Rough figures, taken from calculations and perturbed at random

At the approximate HSE06 level, a P–H defect pair (P(Si)–H(i)) in low quartz (silica) (remark: P_Si–H_i(+2) is lower with its parts further apart) shows a (+2/0) charge transition level above the VBM of 3.35 eV.

According to approximate HSE06, Al on Zr's site next to Y on Zr's site in monoclinic ZrO2 (space group P21/c) (remark: the host may rearrange around Al_Zr–Y_Zr(0)) has a binding energy of the complex (positive means attraction) for neutral defects of 1.26 eV.

According to approximate HSE06, a F–F defect pair (F(O)–F(O)) in Si2N2O (disilicon dinitride oxide) (space group Cmc21) has a binding energy of the complex (positive means attraction) for Fermi energy at the valence band edge of -0.73 eV.

According to approximate HSE06, a vacancy of O next to interstitial H in rhombohedral LaAlO3 (space group R-3c) (remark: the atom fills the vacancy) has a binding energy of the complex (positive means attraction) for neutral defects of 3.66 eV.

According to approximate HSE06, a Be–Zr defect pair (Be(Al)–Zr(Al)) in wurtzite aluminum nitride (space group P63mc) has a binding energy of the complex (positive means attraction) for neutral defects of 4.55 eV.

According to approximate HSE06, a Ga–N defect pair (Ga(As)–N(As)) in zincblende gallium arsenide has a binding energy of the complex (positive means attraction) for Fermi energy at the valence band edge of 0.31 eV.

At the approximate HSE06 level, a N–N defect pair (N(Si)–N(i)) in diamond cubic silicon shows a binding energy of the complex (positive means attraction) for N(Si)[0] + N(i)[0] -> (N(Si)-N(i))[0] of 1.95 eV.

According to approximate HSE06, a Sn–H defect pair (Sn(Ga)–H(i)) in beta-gallium oxide (space group C2/m) has a binding energy of the complex (positive means attraction) for neutral defects of -0.25 eV.

At the approximate HSE06 level, a Si–Sr defect pair (Si(Hf)–Sr(Hf)) in ordered Hf0.5Zr0.5O2 (space group Pc) (ordered alloy phase) (remark: the host may rearrange around Si_Hf–Sr_Hf(0); the host may rearrange around Sr_Hf(+2)) shows a binding energy of the complex (positive means attraction) for Fermi level at the host's own trapped hole's level of 0.46 eV.

According to approximate HSE06, interstitial Ti (Ti(i)) diffusion in HfO2 (hafnium oxide) (space group P21/c) (monoclinic, q=+4) has a migration energy (Em) parallel to [1 0 1] of 2.25 eV.

According to approximate HSE06, a Si–Zr defect pair (Si(Al)–Zr(Al)) in sapphire (alumina) (remark: some electrons of Si_Al–Zr_Al(-3) may be the host's own; some electrons of Si_Al–Zr_Al(-4) may be the host's own) has a (-3/-4) charge transition level above the VBM of 7.79 eV.

At the approximate HSE06 level, a Ga–In defect pair (Ga(Zn)–In(Zn)) in wurtzite zinc oxide (space group P63mc) shows a binding energy of the complex (positive means attraction) for Ga(Zn)[+1] + In(Zn)[+1] -> (Ga(Zn)-In(Zn))[+2] of -0.41 eV.

According to approximate r²SCAN, interstitial Ta (Ta(i)) diffusion in ZnTe (zinc telluride) (space group F-43m) (zinc-blende, q=+2, unpaired electrons: 3) (remark: The search reached its limit of time before it had tried every likely hop, so a lower path is likelier than usual; If the spin changes on the way, to 1 unpaired electrons, the barrier in r2SCAN could be as low as 1.74 eV) has a migration barrier for 3D diffusion of 1.91 eV.

At the approximate HSE06 level, Be on Al's site next to C on As's site in zinc-blende AlAs (space group F-43m) shows a binding energy of the complex (positive means attraction) for Be(Al)[-1] + C(As)[-1] + h⁺ -> (Be(Al)-C(As))[-1] of -0.73 eV.

At the approximate HSE06 level, interstitial H next to interstitial H in alpha-quartz GeO2 (space group P3121) (remark: the host may rearrange around H_i(-1)) shows a binding energy of the complex (positive means attraction) for H(i)[-1] + H(i)[+1] -> (H(i)-H(i))[0] of 1.97 eV.

At the approximate HSE06 level, a F–Mo defect pair (F(O)–Mo(In)) in cubic indium oxide shows a binding energy of the complex (positive means attraction) for Fermi energy at mid-gap of -1.17 eV.

According to approximate HSE06, In on Cd's site next to interstitial H in zinc-blende CdTe (space group F-43m) has a binding energy of the complex (positive means attraction) for neutral defects of 0.95 eV.

At the approximate HSE06 level, a F–W defect pair (F(O)–W(In)) in InGaZnO4 (IGZO) (space group P2/m) (ordered alloy phase) shows a binding energy of the complex (positive means attraction) for F(O)[+1] + W(In)[+1] -> (F(O)-W(In))[+2] of 0.19 eV.

According to approximate HSE06, a Bi–Ga defect pair (Bi(Ge)–Ga(Ge)) in diamond-cubic germanium (space group Fd-3m) has a binding energy of the complex (positive means attraction) for neutral defects of 1.24 eV.

At the approximate HSE06 level, a C–F defect pair (C(Si)–F(C)) in 4H-silicon carbide (space group P63mc) shows a binding energy of the complex (positive means attraction) for C(Si)[0] + F(C)[+3] -> (C(Si)-F(C))[+3] of 1.93 eV.

At the approximate r²SCAN level, Si-vacancy-assisted migration of Si-site As in TiSi2 (titanium disilicide) (space group Fddd) (C54) shows a migration energy (Em) parallel to [3 -1 0] of 0.81 eV.

At the approximate HSE06 level, an Al–Na defect pair (Al(Zn)–Na(Zn)) in zincblende zinc sulfide (space group F-43m) shows a binding energy of the complex (positive means attraction) for neutral defects of 3.83 eV.